Within ML-r²SCAN+rVV10, a (1 0 3) slab of Cu2HgZn2 (I4/mmm) is found to have a γ_surf of 1.15 J m-2. the Pd(In) alloy at 450 K was studied in ML-DFT (r2SCAN), where its free energy of solute segregation to grain boundaries equals -0.12 eV.